Surrogate-model predictions

| formula | symmetry | system | functional | remark | result |
|---|---|---|---|---|---|
| SiC | - | Mo_Si–V_Si complex, q = +1, 4H | ML-predicted HSE06 | - | energy barrier for diffusion (excluding formation) 5.89 eV |
| α-quartz SiO2 | - | nearest-neighbour pair of As substituting for Si and Zn on the Si sublattice | ML-HSE06 | shallow levels aren't counted | +1/0 level relative to the VBM 0.86 eV |
| α-Al2O3 | R-3c | single Li interstitial and one Te atom in place of a host O atom on neighbouring sites | ML-predicted HSE06 | shallow levels aren't counted | ε(+4/+3) referenced to the valence band edge 0.36 eV |
| Ir | - | Sr(Ir) diffusing via V(Ir), fcc | ML-r2SCAN | - | energy barrier for diffusion (excluding formation) 2.72 eV |
| La2O3 | P-3m1 | vanadium migration by the interstitial mechanism, hexagonal, charge +1 | ML-predicted DFT (r2SCAN) | - | migration barrier 1.42 eV |
| monoclinic ZrO2 | P21/c | Ga_O-N_i pair | ML-predicted HSE06 | - | association energy for Ga_O(+5) + N_i(+1) → Ga_O–N_i(+6) 0.03 eV |
| wurtzite AlN | P63mc | As on N's site next to C on Al's site | ML-HSE06 | - | binding energy of the complex formed via As_N(+3) + C_Al(+1) → As_N–C_Al(+4) 1.55 eV |
| SnO2 | P42/mnm | interstitial Hf diffusion, rutile, charge +2 | ML-predicted HSE06 | - | migration energy 1.86 eV |
| zinc-blende GaAs | - | K interstitial as a nearest neighbour of Ga at a site normally held by As | ML-estimated HSE06 | shallow levels aren't counted | 0/-1 charge-state transition energy above the VBM 0.41 eV |
| anatase TiO2 | I4_1/amd, #141 | defect pair of a missing oxygen atom and an interstitial vanadium atom | estimated HSE06 | shallow levels aren't counted | (3+/2+) level relative to the valence band maximum 3.21 eV |
| MoS2 | P63/mmc | +1 state of diffusing Sb interstitials, bulk 2H | estimated r2SCAN | - | rate-limiting migration barrier 0.93 eV |
| tetragonal GeO2 | - | cadmium at a germanium site paired with lithium substituting for germanium | ML-HSE06 | - | binding energy for E_F pinned at the valence band's top 1.46 eV |
| bulk hexagonal BN | - | first-neighbour pair formed by one F atom in place of a host N atom and substitutional Ti on the B site | surrogate HSE06 | - | energy released by the reaction F_N(+1) + Ti_B(0) → F_N–Ti_B(+1) 2.73 eV |
| HfZrO4 | Pc | Y on Zr's site next to interstitial K, an ordered alloy | estimated HSE06 | - | binding energy in the neutral charge state 5.05 eV |
| CaF2 | Fm-3m | migration of interstitial palladium, fluorite-type, charge +2 | ML-r2SCAN | - | migration enthalpy 2.17 eV |
| cubic Y2O3 | Ia-3 | Be on Y's site next to Si on Y's site | surrogate HSE06 | - | association energy for Be_Y(-1) + Si_Y(+1) → Be_Y–Si_Y(0) 0.89 eV |
| Si-I | - | one C atom in an interstitial position immediately neighbouring an interstitial Mn atom | estimated HSE06 | - | binding energy (positive if they attract) (C_i(-1) + Mn_i(0) → C_i–Mn_i(-1)) 2.23 eV |
| zinc-blende SiGe | - | 1NN complex of Lu at a site normally held by Ge with substitutional Nb on the Ge site, an ordered alloy | ML-estimated HSE06 | - | binding energy of the 0 complex 0.5 eV |
| GaP | - | interstitially diffusing Be in the +2 charge state, zinc-blende | estimated HSE06 | - | rate-limiting migration barrier 0.85 eV |
| LaAlO3 | R-3c | diffusing Nb interstitials, q = +3, rhombohedral | surrogate r2SCAN | - | kinetic barrier to long-range diffusion 2.01 eV |
| Ge | Fd-3m | interstitially diffusing Mn in charge state +2, diamond-cubic | estimated r2SCAN | - | hopping barrier for long-range diffusion 0.48 eV |
| wurtzite GaN | P63mc | Mg_Ga-V_Ga complex | ML-estimated HSE06 | - | binding energy, neutral complex from neutral partners 1.15 eV |
| In2O3 | Ia-3 | interstitial H atoms, q = -1, bixbyite | ML-estimated r2SCAN | - | energy barrier for diffusion (excluding formation) 1.43 eV |
| β-silicon nitride | P6₃/m | pair made of interstitial vanadium and N on the Si site | ML-estimated HSE06 | shallow levels aren't counted | transition level above valence band (+1/0) 1.65 eV |